According to ML-r²SCAN with HSE06 band edges, ZrB2/c-BN (110) (remark: this method failed a lab check) has an electron barrier of 3.1 eV.